Surrogate-model predictions

compound & functional & remark & interfacial work of separation [J m⁻²] \\
\hline
P21/m HfSe3(001) on I-4 ZnGa2Se4(100) & ML-r²SCAN+rVV10 & - & 0.19 \\
MoO₂(1̄01)–Fe(110) interface & ML-r²SCAN+rVV10 & this method has passed no lab check, and failed one on pairs that react & 2.3 \\
orthorhombic FeAl₆(111)/trirutile Bi₂MgO₆(100) interface & ML-r²SCAN+rVV10 & this method failed a lab check: work of separation & 5.66 \\
rock-salt InTe(111)/tetragonal SrWO₄(001) interface & ML-r²SCAN+rVV10 & this method failed a lab check: work of separation & 0.37 \\
CuPd(110) on SrO-ended SrTiO3(001) (cubic perovskite structure) & ML-r²SCAN+rVV10 & this method failed a lab check: a work of adhesion's change between two substrates & 1.04 \\
cubic NiAl(110)/C15 NdPt₂(110) interface & ML-r²SCAN+rVV10 & - & 3.11 \\
δ-Ni₂Si(100)/TiSi₂(010) (Cmcm) interface & ML-r²SCAN+rVV10 & - & 4.52 \\
AgMg(110) on Ti-ended Ti2AlN(0001) (211 MAX structure) & ML-r²SCAN+rVV10 & this method has passed no lab check, and failed one on pairs that react & 3.29 \\
tetragonal MgF₂(110)/cubic ZnGa₂O₄(111) interface & ML-r²SCAN+rVV10 & - & 1.18 \\
Pm-3m YB6(110) on Im-3m Nb(110) & ML-r²SCAN+rVV10 & - & 4.28 \\
rhombohedral RbTbS₂(101̄4)/tetragonal Sm₂O₂Te(103) interface & ML-r²SCAN+rVV10 & - & 0.87 \\
cubic BaMoO₃(110)/perovskite CaSnO₃(100) interface & ML-r²SCAN+rVV10 & this method failed a lab check: work of separation & 3.06 \\
N-ended Ta₂N(112̄1)–TiAl(101) interface & ML-r²SCAN+rVV10 & this method has passed no lab check, and failed one on pairs that react & 3.38 \\
monoclinic Ca₃V₂O₈(201)/tetragonal BaAl₂Te₄(100) interface & ML-r²SCAN+rVV10 & - & 0.46 \\
tetragonal TiAl(101)/hcp Os(0001) interface & ML-r²SCAN+rVV10 & - & 5.69 \\
cubic PbSe(111)/rhombohedral Ca₂AsI(0001) interface & ML-r²SCAN+rVV10 & - & 0.34 \\
AlB2-type ThNi₂(101̄0)/tetragonal Bi₂O₂Te(101) interface & ML-r²SCAN+rVV10 & this method failed a lab check: work of separation & 2.08 \\
P-3m1 TiSe2(0001) on Pm-3m NdCd(111) & ML-r²SCAN+rVV10 & - & 1.85 \\
P21/m NbSe3(001) on Pnma NiSi(001) & ML-r²SCAN+rVV10 & - & 1.82 \\
rhombohedral CsICl₂(101̄1)/rhombohedral Ba₂BiSbO₆(112̄0) interface & ML-r²SCAN+rVV10 & - & 0.63 \\
Sr(001) on ZrSi(111) (FeB structure) & ML-r²SCAN+rVV10 & this method has passed no lab check, and failed one on pairs that react & 1.46 \\
Fm-3m TiC(100) on R-3m Sb2Te2Se(0001) & ML-r²SCAN+rVV10 & this method failed a lab check: work of separation & 0.39 \\
perovskite KMgH₃(110)/cubic MgAl₂O₄(110) interface & ML-r²SCAN+rVV10 & - & 1.91 \\
Pm-3m RuAl(110) on Pm-3m TmMg(100) & ML-r²SCAN+rVV10 & - & 3.41 \\
tetragonal ZrAl₃(101)/trigonal La₂O₃(011̄1) interface & ML-r²SCAN+rVV10 & this method failed a lab check: work of separation & 1.27 \\
L12 VIr₃(111)/hexagonal Dy(0001) interface & ML-r²SCAN+rVV10 & - & 4.24 \\
γ′-Cu₃Al(021)/orthorhombic Pt₂Ge₃(100) interface & ML-r²SCAN+rVV10 & - & 2.7 \\
CsCl-type ThTe(110)/trigonal Nd₂O₂Se(011̄1) interface & ML-r²SCAN+rVV10 & this method failed a lab check: work of separation & 1.2 \\
cubic SrHg(110)/hexagonal Ru(101̄1) interface & ML-r²SCAN+rVV10 & - & 2.59 \\
bcc Mo(100)/monoclinic Nb₂Se(001) interface & ML-r²SCAN+rVV10 & - & 2.71 \\
cubic FeNi₃(110)/fcc Au(100) interface & ML-r²SCAN+rVV10 & - & 3.37 \\
cubic AuZn(100)/cubic DyH₂(110) interface & ML-r²SCAN+rVV10 & - & 1.99 \\